ML-r2SCAN gives ScGd2Zn6 [P6/mmm] an elastic stiffness C13 of 51 GPa. ML-r2SCAN gives TbF3Al7 [R-3c] an elastic stiffness C13 of 50 GPa. ML-r²SCAN+rVV10 predicts that SrScRhS4 [Pnma] has an elastic stiffness C13 of 55 GPa. ML-r²SCAN+U+rVV10 gives C2H14F2Fe2N2O10Ru2 [P-1] an elastic stiffness C13 of 26 GPa. ML-r2SCAN gives Zr3Co2Zn3 [P-62m] an elastic stiffness C13 of 96 GPa. ML-r2SCAN gives Cr2Nb3Ga4 [Pnma] an elastic stiffness C13 of 68 GPa. ML-r2SCAN predicts that MgNa2CaO4 [P-3m1] has an elastic stiffness C13 of 43 GPa. ML-r2SCAN gives In4Cu3Zn [Pmm2] an elastic stiffness C13 of 55 GPa. ML-r2SCAN gives MgZnCu2Au28 [P4/mmm] an elastic stiffness C13 of 142 GPa. ML-r2SCAN gives Ni6GePt [Pm] an elastic stiffness C13 of 146 GPa. ML-r2SCAN predicts that Nb2FePt3 [Immm] has an elastic stiffness C13 of 160 GPa. ML-r2SCAN gives YTi2Sn [Cmcm] an elastic stiffness C13 of 59 GPa. ML-r²SCAN+U gives TiV2O4 [P-3m1] an elastic stiffness C13 of 107 GPa. ML-r2SCAN gives La3Ti6Ag6Mo2 [P63/mmc] an elastic stiffness C13 of 63 GPa. ML-r²SCAN+rVV10 gives BaReClF14 [P-1] an elastic stiffness C13 of 10 GPa. ML-r2SCAN gives Sr2Ca3Rh2 [C2/m] an elastic stiffness C13 of 19 GPa. ML-r2SCAN predicts that ZrAg3Al2 [P-3m1] has an elastic stiffness C13 of 74 GPa. ML-r²SCAN+U gives Sr2Nb2O7 [C2/c] an elastic stiffness C13 of 52 GPa. ML-r2SCAN gives Ca3TeO6 [R-3] an elastic stiffness C13 of 77 GPa. ML-r²SCAN+rVV10 gives Ga6Si2CrSe3 [C2/m] an elastic stiffness C13 of 32 GPa. ML-r2SCAN predicts that Sr2TiMnCu2Ge4 [P1] has an elastic stiffness C13 of 44 GPa. ML-r2SCAN gives Y3IrAl3Ge2 [P-62m] an elastic stiffness C13 of 62 GPa. ML-r2SCAN gives YNiSn [Pnma] an elastic stiffness C13 of 66 GPa. ML-r²SCAN+rVV10 predicts that BaCaZnFe5Ir [I41md] has an elastic stiffness C13 of 45 GPa. ML-r2SCAN predicts that La2Cu2S5 [Pbam] has an elastic stiffness C13 of 55 GPa. ML-r2SCAN predicts that Ca3In2Si4 [C2/m] has an elastic stiffness C13 of 29 GPa. ML-r2SCAN gives Ni7InP2 [I4/mmm] an elastic stiffness C13 of 157 GPa. ML-r2SCAN predicts that BaMg2La2Sn2 [P-4m2] has an elastic stiffness C13 of 23 GPa. ML-r2SCAN gives YIn3N4 [P3m1] an elastic stiffness C13 of 91 GPa. ML-r2SCAN predicts that Mg2Pt3O [R-3m] has an elastic stiffness C13 of 107 GPa. ML-r²SCAN+rVV10 gives Ba2AuAs [R3m] an elastic stiffness C13 of 17 GPa. ML-r2SCAN predicts that La2TiMn4Ag3 [P-4m2] has an elastic stiffness C13 of 54 GPa.